None of the values below was calculated or measured; each is a machine-learned estimate of what the named method would yield. Some random noise has been added.

The surrogate r2SCAN+rVV10 prediction for the work of separation of the Tl(0001)/B-terminated CuAl2-structured W$_2$B(001) boundary decorated with O at a dose of 6.5e14 cm^-2 (remark: this method has passed no lab check, and failed one on pairs that react) is 1.0 J/m^2.
For the association energy (> 0 is attractive) for neutral pair from neutral constituents for the As–S complex (As_Ge–S_Ge) in zinc-blende Si0.5Ge0.5 (modeled as an ordered alloy), the surrogate HSE06 value is 0.16 eV.
For Si at a site normally held by Ge sitting between the TaGe$_2$ (CrSi2 type) film and the Ge(110) surface (remark: an idealized interface), the interface segregation energy (lowest-energy interface site minus semiconductor bulk site) at the surrogate r2SCAN level of theory is about -0.2 eV.
Turning to a layer of NiAl(110) on a substrate of Sc-terminated aluminium diboride-structured ScB$_2$(11-21) with 0.14 ML of O sandwiched between them (remark: not checked against measurements), the surrogate r2SCAN impurity-modified work of separation amounts to about 1.3 J/m^2.
Applied to Y on Be's site next to interstitial Cr in wurtzite BeO (P63mc), surrogate HSE06 gives the association energy (positive means attraction) for neutral pair from neutral constituents as -0.04 eV.
Here the Eb for neutral pair from neutral constituents (positive if bound) for the complex formed by Li substituting for Si and Ru substituting for Ge in zinc-blende SiGe (F-43m, #216, chemically ordered alloy) is given by surrogate HSE06 as about 1.51 eV.
Turning to a defect pair of Mg on the Cd site and interstitial O (Mg_Cd–O_i) in CdTe, the surrogate HSE06 binding energy (positive if they attract) (between neutral defects) amounts to 0.96 eV.
In this work, the trapping energy (energy released when the neutral cluster binds one more neutral interstitial) for the H interstitial bound to the dopant-decorated vacancy In2V in diamond-cubic Ge (Fd-3m) at the surrogate HSE06 level is 1.6 eV.
